Surrogate-model predictions

1. Li(110) on Ta2Si(112) (CuAl2 structure): ML-predicted r2SCAN+rVV10 (remark: this method has passed no lab check, and failed one on pairs that react) ideal work of separation 2.12 J/m^2
2. P4/mmm PdHg(110) on P63/mmc La(0001): ML-predicted r2SCAN+rVV10 ideal work of separation 2.39 J/m^2
3. Fd-3m Ca2Ta2O7(100) on C2/c BiVO4(010): ML-predicted r2SCAN+rVV10 ideal work of separation 1.21 J/m^2
4. P6/mmm HfB2(0001) on F-43m BeTe(111)A: ML-predicted r2SCAN+rVV10 (remark: this method failed a lab check: work of separation) ideal work of separation 2.55 J/m^2
5. TaN(11-20) (P-62m)/RbTbS2(10-14) interface: ML-predicted r2SCAN+rVV10 (remark: this method failed a lab check: work of separation) ideal work of separation 0.64 J/m^2
6. Ir(100)/LaPd3(111) interface: ML-predicted r2SCAN+rVV10 ideal work of separation 3.73 J/m^2
7. β-Co(111)/PtGe2(101) interface: ML-predicted r2SCAN+rVV10 ideal work of separation 2.94 J/m^2
8. MoSi2(001)/RuSi(100) interface: ML-predicted r2SCAN+rVV10 (remark: this method failed a lab check: work of separation) ideal work of separation 4.21 J/m^2
9. Cmc21 Rb2Se3(010) on Fm-3m CaO(100): ML-predicted r2SCAN+rVV10 ideal work of separation 0.41 J/m^2
10. SrCl2(110)/ScAlN2(110) [wurtzite (10-10)] interface: ML-predicted r2SCAN+rVV10 ideal work of separation 1.48 J/m^2
11. NbC(100)/LaH2(110) interface: ML-predicted r2SCAN+rVV10 ideal work of separation 1.41 J/m^2
12. monoclinic MoO2(10-1)/KLaTe2(0001) interface: ML-predicted r2SCAN+rVV10 (remark: this method failed a lab check: work of separation) ideal work of separation 0.46 J/m^2